# Machine-learning estimates for known or invented materials (not calculations)

Calculations on Fe11P2O19 [P21/c] with ML-r2SCAN+U yield a splitting between the top valence band and the next same-spin band of 0.003 eV.
With ML-r²SCAN, we obtain for TbNiSi3 [I4mm] an unscreened intraband plasma energy of 4.72 eV.
Calculations on O8Si3Zn2 [C2/m] with ML-r²SCAN yield a conduction-band polaron binding energy of 152 meV.
Calculations on TiNi5Cu2 intermetallic [I4/mmm] with ML-r²SCAN yield a longitudinal speed of sound of 6.00 km s⁻¹.
Calculations on B22P3Se4 [P-3m1] with ML-r2SCAN+rVV10 yield a phonon free energy at 200 K of 107.7 meV atom⁻¹.
Calculations on Mn3Tl5 intermetallic [Cmcm] with ML-r²SCAN yield an elastic stiffness constant C66 of 16.6 GPa.
Calculations on the thallium nickel manganese oxide Tl2NiMn2O6 [R-3] with ML-HSE yield a predicted smallest direct band-gap energy E_g,dir of 2.33 eV.
With ML-r2SCAN+U, we obtain for the scandium titanium iron oxide ScTi2Fe5O13 [C2/m] a phonon free energy at 50 K of 68.9 meV atom⁻¹.
With ML-r2SCAN+rVV10 shifted to the HSE06 gap, we obtain for Cl2F2GdHSr [R3m] a direct absorption onset at α = 10 μm⁻¹ of 6.56 eV.
With ML-r2SCAN+rVV10, we obtain for the potassium thallium chloride K2TlCl3 [Immm] an E_CB2 − E_CB1 of 0.83 eV.
Calculations on Cu2LiOs6Pd9Sn12 [R-3m] with ML-r²SCAN yield an elastic stiffness constant C13 of 100 GPa.
With ML-r2SCAN+rVV10, we obtain for the gallium scandium telluride GaSc2Te4 [P2/m] a product of electrical resistivity ρ and carrier mean free path λ of 53.8 ×10⁻¹⁶ Ω m².